According to ML-r2SCAN, CaSrIr8C2 [P6/mmm] has an interband ε2 (0.5 eV) of 90.
At the ML-r2SCAN level, Mg2Al5Zn5Au9 [Pm] shows a resistivity times mean free path along worst axis of 17.7 ×10⁻¹⁶ Ω m².
At the ML-r2SCAN level, Zr2Al3Ir3Rh [C2/m] shows an interband ε2 (0.5 eV) of 49.
At the ML-r2SCAN level, Sr3LuPtRuO9 [C2/m] shows a density of 7.38 g/cm³.